ML estimates for possibly hypothetical materials (not first-principles results).

| Compound | Symmetry | Method | Energy of cohesion [eV/atom] |
|---|---|---|---|
| Al4Zn6Co5Ni5 | P4/mmm | ML-r²SCAN | 3.78 |
| Nb5Si | Cmmm | ML-r²SCAN | 6.37 |
| ordered Hf1.5Zr0.5TiSn | Pmmm | ML-r²SCAN | 5.42 |
| MoGdS4Cl | C2/m | ML-r²SCAN | 4.63 |